Machine-learning estimates, not calculations

| compound | symmetry | case | theory | result |
|---|---|---|---|---|
| cubic GaP | - | Be on Ga's site next to Y on Ga's site | surrogate HSE06 | association energy for Be_Ga(-1) + Y_Ga(0) → Be_Ga–Y_Ga(-1) 0.15 eV |
| 4H-SiC | P63mc | nearest-neighbor pair of a lithium atom at an interstitial site and sulfur in place of one carbon atom | estimated HSE06 | binding energy, neutral complex from neutral partners 1.13 eV |
| alpha-Al2O3 | - | Y on the Al site beside Ag at an Al site | ML-estimated HSE06 | fixed-charge binding energy for Ag_Al(-2) + Y_Al(0) → Ag_Al–Y_Al(-2) 0.23 eV |
| beta-Si3N4 | P63/m | Hf_Si-P_Si complex | ML-HSE06 | binding energy for Hf_Si(0) + P_Si(+1) → Hf_Si–P_Si(+1) 0.27 eV |
| InGaZnO4 | P2/m | Li occupying one In site and interstitial Cr on neighbouring sites, an ordered alloy | estimated HSE06 | complex binding energy with E_F at the conduction band's bottom 1.61 eV |
| HfO2 | Pca21 | La substituting for Hf next to Sn substituting for Hf | ML-predicted HSE06 | binding energy of the -3 complex -0.05 eV |
| fcc Pt | - | Cr(Pt) diffusing via V(Pt) | ML-r2SCAN | migration barrier 1.24 eV |
| YF3 | Pnma | vacancy-mediated Te_F (V_F partner) carrying total charge +2, orthorhombic | ML-HSE06 | activation energy for migration 1.47 eV |